Estimates, from a fitted model

Columns: ML-estimated lattice parameter a [Å]; ML-estimated mean atomic volume [Å^3]; ML-estimated total thermal conductivity [W/mK]; ML-estimated Debye temperature [K]; ML-estimated bulk modulus [GPa]
Ba3FeNaO6 (No. 167), 9.8 15.82 1.4 315 80
Zn0.47Cr2Cu0.53S4 (No. 227), 10.5 17.44 3.4 369 90
Ba0.42Ni4Sn3.3Sb8.7 (Im-3), 9.7 23.0 16 261 77
K2Sc3Se2 (No. 166), 4.29 27.6 4.3 250 36
Nb3Rh0.49Au0.51 (Pm-3n), 5.28 17.23 9 315 210
Mo3NSr3 (No. 227), 11.3 24.7 3.7 222 61
CoRePb2O6 (Fm-3m), 7.7 12.66 1.9 267 130
LaNi4As12 (Im-3), 8.6 17.72 7.0 353 110